Neural-network predictions for real and hypothetical materials.

ML-DFT (r2SCAN) run on SrCaAg₆ (space group Pmm2, #25), interchange of one Sr atom and one Ag atom, charge: 0 finished: total energy change on exchanging the positions of two nearby atoms = 1.32 eV
ML-r2SCAN+U run on SrCeO₂Cl (space group Cmc2₁, #36) finished: me* = 0.67 m_e
ML-DFT (r2SCAN) run on TaMoN on AlN(000-1) finished: γ_int = 0.70 J m⁻²
ML-DFT (r2SCAN) run on TaNbIr (space group P4/nmm, #129), (111)-oriented surface finished: work function φ = 4.14 eV
ML-DFT (r2SCAN) run on Lu₆TiPd₂Cl₁₆ (space group R3m, #160) finished: hole effective mass mp* = 4.8 m_e
ML-r2SCAN with HSE06's shift run on amorphous Ge₀.₈₅Al₀.₁₅O₀.₅₀₈N₀.₉₄₄ (remark: a learned potential made the glass; this method failed a lab check) finished: predicted Tauc gap = 3.32 eV
ML-r2SCAN+U and HSE06 run on Li₂Pb₂O₅ (space group Pbam, #55) finished: high-frequency dielectric constant = 4.54
ML-HSE06+D3 run on AgCdTeCl (space group P4̄m2, #115) finished: formation energy = -0.57 eV atom⁻¹
ML-r2SCAN+rVV10 run on amorphous Si92Mg8 oxynitride with 13% N (remark: a learned potential made the glass) finished: formation energy per atom (E_form) = -2.66 eV atom⁻¹
ML-r2SCAN with HSE06 band edges run on CuLaO2 (space group P63/mmc), Cu on La's site (remark: further charges may be stable) finished: (0/-) defect level above the top of the valence band = 1.24 eV
ML-DFT (r2SCAN) run on Pd₂PtAu (space group Amm2, #38) finished: formation energy = 0.00 eV atom⁻¹
ML-r2SCAN with HSE06 band edges run on CdZnTe₂ (001)/Os interface (remark: this method failed a lab check) finished: n-type barrier height = 0.93 eV
ML-DFT (r2SCAN) run on Ca₃Ga₂BiO₃ (space group Amm2, #38) finished: ρ(300 K) = 36.7 μΩ-cm
ML-r2SCAN and r2SCAN+rVV10 run on Au₂(O₂)F₆ (space group C2, #5) finished: static dielectric constant κ = 5.35
ML-DFT (r2SCAN) run on Sc₁₅SiGe₂P₁₁ (space group P2/c, #13) finished: predicted Eg = 0.00 eV
ML-DFT (r2SCAN) run on In₂TaO₅ (space group Immm, #71), (011)-oriented surface finished: work function φ = 4.59 eV
ML-DFT (r2SCAN) run on RuIrGa₂ (space group P4/mmm, #123), (203)-oriented surface finished: γ_surf = 1.97 J m⁻²
ML-r2SCAN+rVV10 run on monoclinic ZrTe₃ (001) with a hexagonal Ti₂AlC (0001) overlayer (remark: this method failed a lab check) finished: W_sep = 2.74 J m⁻²
ML-DFT (r2SCAN) run on Sc10Ga6N (space group P-31m) finished: ρ(300 K) = 180 μΩ-cm
ML-r2SCAN+rVV10 run on tetragonal Ga₂AsP (100) [zincblende (110)] with a tetragonal Sm₂O₂Te (103) overlayer (remark: this method failed a lab check) finished: W_sep = 0.77 J m⁻²
ML-hybrid DFT (HSE06) run on BaZr₄Mn₂V₂O₁₆ (space group P2₁/m, #11) finished: high-frequency dielectric constant = 4.21
ML-r2SCAN+rVV10 run on TiFeTe (space group F-43m) finished: shear modulus G = 84 GPa
ML-DD-RSH-CAM run on SiPF₇ (space group P4₂, #77), V_Si center (remark: further charges may be stable) finished: (0/-) defect level above the top of the valence band = 4.72 eV
ML-r2SCAN with HSE06's shift run on amorphous Si72Ba28 oxynitride with 30% N (remark: a learned potential made the glass; this method failed a lab check) finished: predicted Tauc gap = 4.99 eV
ML-DFT (r2SCAN) run on AgLuMg₆Te₈ (space group P3̄m1, #164), temperature: 300 finished: r2SCAN-BTE orientationally averaged lattice thermal conductivity at 300 K in the isotopically pure limit = 1.07 W/(m·K)
ML-DFT (r2SCAN) run on CaY₂Ag₂O₅ (space group C2/c, #15), (010)-oriented surface finished: ionization potential (IP) = 4.70 eV
ML-r2SCAN+rVV10 run on Ca (001) coating on Hf-terminated SrHfO₃ (010) (remark: this method failed a lab check) finished: W_sep = 1.50 J m⁻²
ML-DFT (r2SCAN) run on PrSi2P6 (space group Cmc21), temperature: 300 finished: r2SCAN-BTE orientationally averaged lattice thermal conductivity at 300 K in the isotopically pure limit = 6.3 W/(m·K)
ML-DFT (r2SCAN) run on Li₃B₇O₁₂ (space group P1̄, #2) finished: hole effective mass mp* = 11.5 m_e
ML-r2SCAN+rVV10 run on amorphous Ge27As11Se57S5 (remark: a learned potential made the glass) finished: modulus of elasticity = 16.5 GPa
ML-DFT (r2SCAN) run on Pt4Zn3Ga (space group I4/mmm), Ga and Pt on each other's sites, charge: 0 finished: total energy change on exchanging the positions of two nearby atoms = 1.52 eV
ML-DFT (r2SCAN) run on Fe₂RuGa (space group P4/mmm, #123), (201)-oriented surface finished: γ_surf = 2.07 J m⁻²